(10-10) InMg2N surface (space group P63/mmc, No. 194) by ML-r²SCAN → work function φ 3.41 eV
(103) Fe2Nb2Ti surface (space group Immm, No. 71) by ML-PBEsol → work function φ 4.12 eV